# Output of a DFT surrogate for known or invented materials

When monoclinic CaTeO4 (P2/c, No. 13) (300 K) is calculated with ML-r2SCAN meta-GGA, the median free path ℓ of the phonons that carry heat is 23.6 nm.
When rhombohedral MgNi4O8 (R-3m, No. 166) (300 K) is calculated with ML-r2SCAN+U, the median free path ℓ of the phonons that carry heat is 71 nm.
When triclinic Ba2Er4Sn3P6S26 (P-1, No. 2) (300 K) is calculated with ML-r2SCAN+rVV10, the median free path ℓ of the phonons that carry heat is 21.1 nm.
We ran ML-r2SCAN meta-GGA on triclinic C15H12N4O (P-1, No. 2) (300 K) and found that its median free path ℓ of the phonons that carry heat is 13.5 nm.
When monoclinic SrFeO2Cl (C2/m, No. 12) (300 K) is calculated with ML-r2SCAN+U, the median free path ℓ of the phonons that carry heat is 15.3 nm.
We ran ML-r2SCAN meta-GGA on BaP2O6 (C2/c) (at 300 K) and found that its median free path ℓ of the phonons that carry heat is 9.1 nm.
When orthorhombic SiAsS (Pnna, No. 52) (300 K) is calculated with ML-r2SCAN+rVV10, the median free path ℓ of the phonons that carry heat is 91 nm.
When monoclinic Li2NdPuBi2O10 (C2/c, No. 15) (300 K) is calculated with ML-r2SCAN meta-GGA, the median free path ℓ of the phonons that carry heat is 30.6 nm.
We ran ML-r2SCAN+U on triclinic MgNi4CoO8 (P-1, No. 2) (300 K) and found that its median free path ℓ of the phonons that carry heat is 82 nm.
When Ba3GaS4F (Pnma) (at 300 K) is calculated with ML-r2SCAN+rVV10, the median free path ℓ of the phonons that carry heat is 28.4 nm.
We ran ML-r2SCAN+rVV10 on monoclinic BaAl2Te2O2 (C2, No. 5) (300 K) and found that its median free path ℓ of the phonons that carry heat is 13.0 nm.
When rhombohedral LiTmS2 (R-3m, No. 166) (300 K) is calculated with ML-r2SCAN meta-GGA, the median free path ℓ of the phonons that carry heat is 16.2 nm.